# Surrogate-model predictions for possibly hypothetical materials (not simulated directly)

ML-r²SCAN run on amorphous Fe86Ta10W4 (remark: a learned potential made the glass) finished: formation energy per atom (E_form) = 0.16 eV atom⁻¹
ML-HSE06 on a learned potential's paths run on tetragonal La3AcCu2O8 (space group P4mm), La vacancy diffusion, ion charge: 2, path: the easiest finished: E_mig = 2.35 eV
ML-r²SCAN+rVV10 run on NiAl (110) coating on Ga2O3 (100) (β-gallia structure) (remark: this method failed a lab check) finished: work of separation = 0.86 J m⁻²
ML-r²SCAN run on CsKBeBi4O8 (space group C2/c) finished: effective mass (holes) = 4.0 m₀
ML-HSE06 + spin-orbit coupling run on Cd0.0625Mg0.9375Se0.6875Te0.3125/In0.5625Ga0.4375P0.375Sb0.625 on AlSb(110) (remark: this method failed a lab check) finished: band offset VBM(first layer) − VBM(second layer) = -1.60 eV
ML-r²SCAN run on Zr3Co2 (space group C2/m), (100) surface finished: ΔE_F* (r2SCAN) = -2.81 eV
ML-r²SCAN+U run on BaYCuFeS5 (space group P-1), at 300 K finished: monoisotopic lattice thermal conductivity = 1.29 W m-1 K-1
ML-r²SCAN with HSE06 band edges run on monoclinic MgHg2Se3 (space group Cc), Se(Hg) (remark: further charges may be stable) finished: transition level ε(0/-) measured from the VBM = 1.12 eV
ML-r²SCAN run on hexagonal Be2GeC2 (space group P63mc), (10-10) surface finished: IP = 4.46 eV
ML-r²SCAN with HSE06's shift run on amorphous Si21Te64Se15 (remark: a learned potential made the glass; this method failed a lab check) finished: predicted Tauc gap = 0.89 eV
ML-r²SCAN+rVV10 with HSE06 band edges run on monoclinic HfSe3 (101) covered by cubic KF (100), coincidence cell 2 finished: band offset VBM(film) − VBM(substrate) = -3.10 eV
ML-r²SCAN run on Ir (space group Fm-3m), dilute Ag solute finished: enthalpy of dissolution of the solute from its elemental form = 1.61 eV
ML-PBEsol run on monoclinic Al6C5 (space group C2/m) finished: B0 = 156 GPa
ML-HSE06 + spin-orbit coupling run on In0.25Ga0.75As0.6875Sb0.3125/InAs0.4375P0.5625 on InP(001) (remark: this method failed a lab check) finished: band offset CBM(second layer) − CBM(first layer) = -0.11 eV
ML-r²SCAN run on rhombohedral Na8SnSi6O18 (space group R-3m), (10-14) surface finished: IP = 4.73 eV
ML-r²SCAN run on orthorhombic Lu2Co3Ga9 (space group Cmcm) finished: E_form = -0.44 eV atom⁻¹